# A fitted model's guesses (not simulated directly)

an ML model of a learned potential gives Si0.75Ta0.15Y0.1OxNy glass (N/(N+O) = 0.39) a density of 3.9 g/cm³.